Calculated results with some random noise added

4H-SiC, Cl_C-P_Si pair by approximate HSE06 (remark: Cl_C–P_Si(+4) may not be converged) => energy gain upon Cl_C(+3) + P_Si(+1) → Cl_C–P_Si(+4) -1.97 eV
polar orthorhombic HfO2 (Pca21), N on the O sublattice paired with Mg occupying one Hf site at nearest-neighbour distance by approximate HSE06 (remark: the host may rearrange around Mg_Hf–N_O(+5); Mg_Hf–N_O(+5) may not be converged; the host may rearrange around Mg_Hf(0); the host may rearrange around N_O(+5); N_O(+5) may not be converged) => energy gain upon Mg_Hf(0) + N_O(+5) → Mg_Hf–N_O(+5) 2.77 eV
α-quartz SiO2 (P3221), nearest-neighbor pair of a F atom at an interstitial site and an Al_Si substitution by approximate HSE06 (remark: Al_Si–F_i(0) can rearrange into a lower defect; Al_Si–F_i can rearrange into a lower defect; F_i can rearrange into a lower defect) => neutral complex dissociation energy 1.81 eV
bixbyite In2O3, F on O's site next to Ge on In's site by approximate HSE06 => pair binding energy for a Fermi level at the conduction band's bottom -0.31 eV